Estimated by a model fitted to DFT

Crystal; Functional; Remark; Result
Fd-3m LaPt2(111) on Pm-3m BaMoO3(111); ML-estimated r2SCAN+rVV10; -; ideal work of separation (W_sep) 3.89 J m-2
P6_3/mmc Ti3Al(0001) covered by Pm-3m ScAl3(111); ML-estimated r2SCAN+rVV10; -; ideal work of separation (W_sep) 3.68 J m-2
Pnma TaVO5(010) on P-3m1 La2O2Se(0001); ML-estimated r2SCAN+rVV10; -; ideal work of separation (W_sep) 0.96 J m-2
P4_2/nmc ZrO2(001) covered by Im-3m Fe(110); ML-estimated r2SCAN+rVV10; this method failed a lab check: work of separation; ideal work of separation (W_sep) 1.78 J m-2
Nb(110)–Ta-terminated ε-TaN-type TaN(0001) interface; ML-estimated r2SCAN+rVV10; this method has passed no lab check, and failed one on pairs that react; separation work 5.37 J m-2
Pnma GeS(001) covered by Fm-3m ScS(100); ML-estimated r2SCAN+rVV10; this method failed a lab check: work of separation; ideal work of separation (W_sep) 0.7 J m-2
Pnma GeSe(100) covered by P-6m2 WC(10-11); ML-estimated r2SCAN+rVV10; this method failed a lab check: work of separation; ideal work of separation (W_sep) 2.26 J m-2
R-3m B6As(01-12) covered by P6_3/mmc WS2(0001); ML-estimated r2SCAN+rVV10; -; ideal work of separation (W_sep) 0.84 J m-2